orthorhombic Sn5Cu4Co8Zr6 (space group Ima2); ML-hybrid DFT (HSE06); estimated band gap: 0.00 eV
orthorhombic AlMg2CuSe4 (space group Pmn21); ML-DFT (r2SCAN); estimated band gap: 2.05 eV
AgZn2InPo4 (space group I-42m); ML-DFT (r2SCAN); shear elastic modulus: 15.7 GPa
a-La-O-N (N/(N+O) = 0.33); ML-r2SCAN+rVV10 (remark: a learned potential made the glass); material density: 6.04 g cm⁻³
amorphous SiO2/HfO2 with an oxide layer of 50% Sr and 50% P; ML-DFT (r2SCAN) (remark: a learned potential made the glass; this method failed a lab check; the HfO2 is largely crystalline); ΔVt: -0.680 V
Sn(100) on CaF2(111) (fluorite structure); ML-r2SCAN+rVV10 (remark: this method failed a lab check); interfacial work of separation: 0.28 J m⁻²
a-Si0.447C0.553:H (15 at.% H, density 2.248 g/cm³); ML-r2SCAN+rVV10 (remark: a learned potential made the glass); formation energy per atom: 0.21 eV/atom
orthorhombic Cr4TaC5 (0 1 1) surface (space group Immm); ML-DFT (r2SCAN); work function Φ: 4.41 eV
LuNiSb (space group F-43m); ML-DFT (r2SCAN); optical permittivity ε_opt: 17.0
monoclinic Ca2SbZrO6 (space group P21/c); ML-DFT (r2SCAN); intraband plasma frequency: 1.92 eV
Rb5V3O10 (space group P41212); ML-r2SCAN+U and HSE06; optical permittivity ε_opt: 2.74
tetragonal SrGeSb2 (space group I-42d); ML-HSE06+D3; estimated band gap: 0.11 eV
monoclinic SnBaS2 (1 1 0) surface (space group C2/c); an ML model of the study of adsorption in HSE06 (starting from r2SCAN+rVV10's structures); CO adsorption energy (HSE06): -0.14 eV
orthorhombic HfEr2Se5 (space group Pnma), point defect Hf_i, at the chemical potential limit most favorable to the defect; ML-r2SCAN with HSE06 band edges (remark: further charges may be stable); energy of defect formation with the Fermi level at the gap centre: 2.65 eV
trigonal Sr6Ge10Pt14Rh (space group P-3m1); ML-DFT (r2SCAN); compression modulus: 110 GPa
tetragonal BeZn4S5 (space group I-4); ML-r2SCAN+rVV10 (remark: without LO-TO splitting); highest-frequency Γ mode without LO–TO splitting: 515 cm-1